| Formula | Method | Remark | Predicted band gap energy by the Tauc method [eV] |
|---|---|---|---|
| amorphous Ni37Si29Y18Mo16 oxide | ML-r2SCAN with HSE06's shift | a learned potential made the glass; this method failed a lab check | 4.11 |
| a-Ta₀.₄₇Hf₀.₄₆Ba₀.₀₇O₂.₁₆₅ | ML-r2SCAN with HSE06's shift | a learned potential made the glass; this method failed a lab check | 4.89 |
| a-Ba₀.₂₆In₀.₂₆Sn₀.₂₂Te₀.₂₆ | ML-r2SCAN with HSE06's shift | a learned potential made the glass; this method failed a lab check | 1.06 |
| a-Si₀.₆₇Mg₀.₃₃O₁.₆₇ | ML-r2SCAN with HSE06's shift | a learned potential made the glass; this method failed a lab check | 6.23 |
| a-In₀.₂₆Sb₀.₄₄Te₀.₃ | ML-r2SCAN with HSE06's shift | a learned potential made the glass; this method failed a lab check | 0.27 |
| a-Y₀.₇₇Na₀.₂₃O₁.₂₇ | ML-r2SCAN with HSE06's shift | a learned potential made the glass; this method failed a lab check | 4.85 |
| a-Ge₀.₄₄P₀.₁₆Te₀.₄ | ML-r2SCAN with HSE06's shift | a learned potential made the glass; this method failed a lab check | 0.32 |
| a-Ge₀.₀₆Se₀.₄₇S₀.₄₇ | ML-r2SCAN with HSE06's shift | a learned potential made the glass; this method failed a lab check | 1.86 |
| a-In₀.₀₇As₀.₅₅Se₀.₃₈ | ML-r2SCAN with HSE06's shift | a learned potential made the glass; this method failed a lab check | 1.16 |
| a-Te₀.₄₈Se₀.₅₂ | ML-r2SCAN with HSE06's shift | a learned potential made the glass; this method failed a lab check | 0.75 |
| a-In₀.₁₆Sb₀.₀₉Te₀.₇₅ | ML-r2SCAN with HSE06's shift | a learned potential made the glass; this method failed a lab check | 0.68 |
| amorphous Ge22Sb17Se40Te21 | ML-r2SCAN with HSE06's shift | a learned potential made the glass; this method failed a lab check | 1.05 |
| amorphous Hf42Al31Fe16N11 oxide | ML-r2SCAN with HSE06's shift | a learned potential made the glass; this method failed a lab check | 4.16 |
| a-Al₀.₅₅Si₀.₃Y₀.₁₅O₁.₆₅ | ML-r2SCAN with HSE06's shift | a learned potential made the glass; this method failed a lab check | 6.23 |
| a-B₀.₇₄Al₀.₂₂Hf₀.₀₄O₁.₅₂ | ML-r2SCAN with HSE06's shift | a learned potential made the glass; this method failed a lab check | 6.96 |
| a-La₀.₄₆Si₀.₂₆Al₀.₁₄Hf₀.₁₄O₁.₇ | ML-r2SCAN with HSE06's shift | a learned potential made the glass; this method failed a lab check | 5.92 |